Estimated by a model fitted to DFT

## cubic KNiF3(100)/tetragonal Pb2ZrTiO6(110) [perovskite (100)]
surrogate r2SCAN+rVV10 results
work of separation W_sep: 1.72 J/m2

## Pmn21 AgCd2GaS4(010) on Fm-3m CaO(100)
surrogate r2SCAN+rVV10 results
work of separation W_sep: 0.63 J/m2

## Fm-3m LaMg3(110) on Fm-3m Cu(100)
surrogate r2SCAN+rVV10 results
work of separation W_sep: 2.6 J/m2

## Os(0001)/β-NaFeO2-type LiGaO2(100) stack
surrogate r2SCAN+rVV10 results
remark: this method failed a lab check: a work of adhesion's change between two substrates
work of separation W_sep: 2.02 J/m2

## α-Ga(111)/orthorhombic Cr3C2(001)
surrogate r2SCAN+rVV10 results
work of separation W_sep: 3.18 J/m2

## rhombohedral PdCoO2(01-12)/bcc Na(111)
surrogate r2SCAN+rVV10 results
work of separation W_sep: 1.59 J/m2

## PbFCl-type NdSF(001)/cubic PbSe(100)
surrogate r2SCAN+rVV10 results
work of separation W_sep: 0.4 J/m2

## La(001)/CuAl2-type Ni2B(101) stack
surrogate r2SCAN+rVV10 results
remark: this method has passed no lab check, and failed one on pairs that react
work of separation W_sep: 3.46 J/m2

## P63/mmc AuSn(0001) on Cc Cu2SiS3(010)
surrogate r2SCAN+rVV10 results
remark: this method failed a lab check: work of separation
work of separation W_sep: 1.04 J/m2

## Fm-3m Ag(110) on R-3m KYS2(10-14)
surrogate r2SCAN+rVV10 results
remark: this method failed a lab check: work of separation
work of separation W_sep: 0.87 J/m2

## vacancy-ordered double perovskite Cs2ZrCl6(110)/orthorhombic Sc2S3(001)
surrogate r2SCAN+rVV10 results
work of separation W_sep: 0.42 J/m2

## I4/mcm Hf2Si(211) on Cmce P(010)
surrogate r2SCAN+rVV10 results
remark: this method failed a lab check: work of separation
work of separation W_sep: 2.13 J/m2

## B2 PrMg(100)/rock-salt LiH(100)
surrogate r2SCAN+rVV10 results
remark: this method failed a lab check: work of separation
work of separation W_sep: 0.67 J/m2

## cubic ZnSe(110)/rhombohedral CaPtF6(01-12)
surrogate r2SCAN+rVV10 results
work of separation W_sep: 0.54 J/m2

## hexagonal MoN(11-20)/monoclinic MoO2(010)
surrogate r2SCAN+rVV10 results
work of separation W_sep: 2.49 J/m2

## orthorhombic LaRh(010)/orthorhombic Rb2Se3(110)
surrogate r2SCAN+rVV10 results
remark: this method failed a lab check: work of separation
work of separation W_sep: 1.7 J/m2

## cubic SiGe(110)/cubic CaSe(100)
surrogate r2SCAN+rVV10 results
work of separation W_sep: 0.46 J/m2

## I41md NbAs(101) on Pm-3m CsAu(110)
surrogate r2SCAN+rVV10 results
remark: this method failed a lab check: work of separation
work of separation W_sep: 1.07 J/m2

## fcc Al(100)/AuCu3-type TmIn3(100)
surrogate r2SCAN+rVV10 results
work of separation W_sep: 1.8 J/m2

## MAX-phase Ti2GaN(0001)/cubic Fe(111)
surrogate r2SCAN+rVV10 results
work of separation W_sep: 4.45 J/m2

## Mg(0001)/CrB-type VB(101) stack
surrogate r2SCAN+rVV10 results
remark: this method has passed no lab check, and failed one on pairs that react
work of separation W_sep: 2.43 J/m2

## L12 VRh3(110)/orthorhombic perovskite NaMgF3(001)
surrogate r2SCAN+rVV10 results
remark: this method failed a lab check: work of separation
work of separation W_sep: 1.29 J/m2

## orthorhombic Ni2Ge(001)/triclinic In4Sn3O12(001)
surrogate r2SCAN+rVV10 results
remark: this method failed a lab check: work of separation
work of separation W_sep: 1.81 J/m2

## Na(110) on ZrO2-ended BaZrO3(001) (cubic perovskite structure)
surrogate r2SCAN+rVV10 results
remark: this method failed a lab check: a work of adhesion's change between two substrates
work of separation W_sep: 0.69 J/m2